Estimates for ideal, clean interfaces

At the estimated r²SCAN+rVV10 level, Mo2C(111) [Pbcn]/TbMg(100) [Pm-3m] shows a work of separation of 3.45 J/m².
At the estimated r²SCAN+rVV10 level, YSi(010) [Cmcm]/YPd3(111) [Pm-3m] shows a work of separation of 2.43 J/m².
At the estimated r²SCAN+rVV10 level, AcH2(111) [Fm-3m]/Sc2S3(001) [Fddd] (remark: this method failed a lab check: work of separation) shows a work of separation of 1.15 J/m².
According to estimated r²SCAN+rVV10, CaTi2O4(010) [Cmcm]/GeO2(110) [P42/mnm] (remark: this method failed a lab check: work of separation) has a work of separation of 1.89 J/m².
At the estimated r²SCAN+rVV10 level, ZrRu(111) [Pm-3m]/AuZn(110) [Pm-3m] shows a work of separation of 3.6 J/m².
According to estimated r²SCAN+rVV10, KMgF3(100) [Pm-3m]/MgO2H2(0001) [P-3m1] has a work of separation of 0.38 J/m².
According to estimated r²SCAN+rVV10, CoSn2(110) [I4/mcm]/CaTe(100) [Fm-3m] (remark: this method failed a lab check: work of separation) has a work of separation of 0.59 J/m².
According to estimated r²SCAN+rVV10, Ti2GaN(0001) [P63/mmc]/Pd16S7(110) [I-43m] has a work of separation of 4.74 J/m².